Lu3Sc5 (#65), (010) slab | ML-RPBE | E_ads(S) from RPBE -3.7 eV
AgRh7 (#225), (111) slab | ML-r2SCAN | NH3 adsorption energy (r2SCAN) -1.0 eV
Zr2TiMn6Rh9 (#69), (111) slab | ML-RPBE | RPBE E_ad(OH) -1.1 eV
LaFe3Al9 (#12), (10-1) slab | ML-RPBE | RPBE E_ad(OH) -1.3 eV
La3PrScIn3O12 (P-1), (01-1) surface | an ML model of the study of adsorption in HSE06+D4 (starting from r2SCAN's structures) | OH adsorption energy (HSE06+D4) 0.7 eV
TiNbV (#156), (01-11) slab | ML-r2SCAN | S adsorption energy (r2SCAN) -3.8 eV
AgCuMgSiS4 (Pna21), (120) surface | an ML model of the study of adsorption in HSE06 (starting from r2SCAN's structures) | E_ads of CO (HSE06) -0.5 eV
La31Sc (#221), (110) slab | an ML model of the study of adsorption in HSE06 (starting from r2SCAN's structures) | HSE06-calculated sulfur adsorption energy ΔE_S -3.8 eV
Rh, (111) slab | an ML model of the study of adsorption in HSE06 (starting from r2SCAN's structures) | HSE06-calculated hydrogen adsorption energy ΔE_H -0.7 eV
Sr3Hf3Ni7Ge10 (P-6m2), (11-21) surface | an ML model of the study of adsorption in HSE06+D4 (starting from r2SCAN's structures) | energy of adsorption of hydrogen from D4-corrected HSE06 -0.8 eV
Sc4FeGa3 (#123), (103) slab | an ML model of the study of adsorption in HSE06 (starting from r2SCAN's structures) | HSE06-calculated hydrogen adsorption energy ΔE_H -1.1 eV
Y2TeO6 (P212121), (001) surface | an ML model of the study of adsorption in HSE06+D4 (starting from r2SCAN's structures) | energy of adsorption of hydrogen from D4-corrected HSE06 -0.8 eV
NaAuIn4 (Cmcm), (131) surface | ML-RPBE | RPBE E_ad(OH) -0.3 eV
Ni2Pt3Zn2 (Cmmm), (171) surface | ML-r2SCAN | O adsorption energy (r2SCAN) 0.4 eV
SCaZn (#129), (001) slab | ML-r2SCAN | F adsorption energy (r2SCAN) -1.6 eV
Heusler CeAg2In, (110) slab | ML-r2SCAN | CO adsorption energy (r2SCAN) -1.7 eV
Ti3Fe2In (#123), (001) slab | ML-RPBE | E_ads(Cl) from RPBE -2.2 eV
K6Rb3V2Pb12Cl39 (#1), (01-1) slab | an ML model of the study of adsorption in HSE06+D4 (starting from r2SCAN's structures) | CO adsorption energy (HSE06+D4) -0.4 eV
TaPd (#129), (001) slab | ML-RPBE | E_ads(H) from RPBE -0.1 eV
Y3Pd7P4 (C2/m), (11-1) surface | ML-BEEF-vdW, on RPBE's structures | adsorption energy ΔE_H calculated with the BEEF-vdW functional -0.3 eV
AgBi (#194), (10-10) slab | ML-r2SCAN | H adsorption energy (r2SCAN) 0.3 eV
Ca2Y2O5 (Pnma), (001) surface | an ML model of the study of adsorption in HSE06 (starting from r2SCAN's structures) | E_ads of CO (HSE06) -0.6 eV
Sc2FeIr (#38), (001) slab | ML-RPBE | E_ads(O) from RPBE -2.1 eV
Ti2As2O7 (#143), (20-21) slab | ML-r2SCAN | C adsorption energy (r2SCAN) 4.6 eV